A fitted model's guesses for real and hypothetical materials.

At the ML-r²SCAN+rVV10 level, monolayer PtSe2 supported on HfSiS shows a work per unit area to rigidly separate the interface of 0.3 J/m2.
At the ML-r²SCAN+rVV10 level, monolayer α-In2Se3 (octahedral In down) supported on Ni(100) shows a work per unit area to rigidly separate the interface of 4.3 J/m2.
At the ML-r²SCAN+rVV10 level, monolayer ZrS3 supported on As(0001) shows a work per unit area to rigidly separate the interface of 0.3 J/m2.
According to ML-r²SCAN+rVV10, monolayer α-In2Se3 (octahedral In down) supported on CoSi2(111) has a work per unit area to rigidly separate the interface of 1.2 J/m2.
According to ML-r²SCAN+rVV10, monolayer Bi2Te3 on Mg(10-10) has a work per unit area to rigidly separate the interface of 0.8 J/m2.
At the ML-r²SCAN+rVV10 level, monolayer WS2 supported on Ru(0001) shows a work per unit area to rigidly separate the interface of 1.5 J/m2.
At the ML-r²SCAN+rVV10 level, monolayer ZrSe2 supported on Cu(110) shows a work per unit area to rigidly separate the interface of 1.1 J/m2.
At the ML-r²SCAN+rVV10 level, monolayer Sb2Te3 on Zn(10-10) shows a work per unit area to rigidly separate the interface of 0.4 J/m2.
At the ML-r²SCAN+rVV10 level, monolayer MoSi2N4 supported on CoSi2(111) shows a work per unit area to rigidly separate the interface of 0.3 J/m2.
At the ML-r²SCAN+rVV10 level, monolayer antimonene supported on Ta(111) shows a work per unit area to rigidly separate the interface of 5.3 J/m2.
At the ML-r²SCAN+rVV10 level, monolayer PtSe2 supported on VN(100) shows a work per unit area to rigidly separate the interface of 0.8 J/m2.
At the ML-r²SCAN+rVV10 level, monolayer SnSe supported on PdTe2 shows a work per unit area to rigidly separate the interface of 0.4 J/m2.
According to ML-r²SCAN+rVV10, monolayer Sb2Te3 supported on As(0001) has a work per unit area to rigidly separate the interface of 0.3 J/m2.
At the ML-r²SCAN+rVV10 level, monolayer ZrS2 on Ni(111) shows a work per unit area to rigidly separate the interface of 1.6 J/m2.
At the ML-r²SCAN+rVV10 level, monolayer WSSe (Se side down) supported on HfTe2 shows a work per unit area to rigidly separate the interface of 0.3 J/m2.
According to ML-r²SCAN+rVV10, monolayer Sb2Te3 on Td-WTe2 has a work per unit area to rigidly separate the interface of 0.3 J/m2.
According to ML-r²SCAN+rVV10, monolayer WSi2N4 supported on Ru(10-11) has a work per unit area to rigidly separate the interface of 0.6 J/m2.
According to ML-r²SCAN+rVV10, monolayer GaTe supported on ZrN(100) has a work per unit area to rigidly separate the interface of 1.0 J/m2.
At the ML-r²SCAN+rVV10 level, monolayer MoSSe (Se side down) supported on Rh(100) shows a work per unit area to rigidly separate the interface of 1.6 J/m2.
According to ML-r²SCAN+rVV10, monolayer GaTe supported on Re(0001) has a work per unit area to rigidly separate the interface of 1.2 J/m2.
At the ML-r²SCAN+rVV10 level, monolayer BiOI supported on Td-WTe2 shows a work per unit area to rigidly separate the interface of 0.2 J/m2.
According to ML-r²SCAN+rVV10, monolayer Bi2Te3 on Rh(111) has a work per unit area to rigidly separate the interface of 1.9 J/m2.
According to ML-r²SCAN+rVV10, monolayer Bi2Te3 supported on ZrC(100) has a work per unit area to rigidly separate the interface of 0.5 J/m2.
According to ML-r²SCAN+rVV10, monolayer PtSe2 supported on Zn(0001) has a work per unit area to rigidly separate the interface of 0.6 J/m2.